Sr5Y10Ni4Pd6 (space group I4/mmm) by ML-r2SCAN => ρ_calc 5.60 g/cm^3
triclinic C₁₁H₁₁IN₂S₂ (space group P1̄, No. 2) by ML-r2SCAN+rVV10 => ρ_calc 1.91 g/cm^3
NiTi2O6 (space group P-31m) by ML-r2SCAN => ρ_calc 4.89 g/cm^3
Ga6Te5Se (space group P-62m) by ML-r2SCAN+rVV10 => ρ_calc 5.34 g/cm^3
orthorhombic SrCr₂V₂S₈ (space group Imm2, No. 44) by ML-r2SCAN => ρ_calc 3.44 g/cm^3
monoclinic Y₂C₃Bi (space group Pc, No. 7) by ML-r2SCAN+rVV10 => ρ_calc 6.28 g/cm^3
monoclinic Li₁₃H₁₈O₃ (space group P2₁, No. 4) by ML-r2SCAN+rVV10 => ρ_calc 1.31 g/cm^3
orthorhombic CsCeMoI₅ (space group Cmcm, No. 63) by ML-r2SCAN+rVV10 => ρ_calc 4.93 g/cm^3